Learned estimates of DFT results (not simulated directly)

Calculations on Sn4Ir2Pt4Au in P3m1, #156 with ML-r2SCAN yield an elastic shear modulus of 50 GPa.

With ML-r2SCAN, we obtain for Mg-doped Ni at 450 K a ΔG_seg at grain boundaries of -0.59 eV.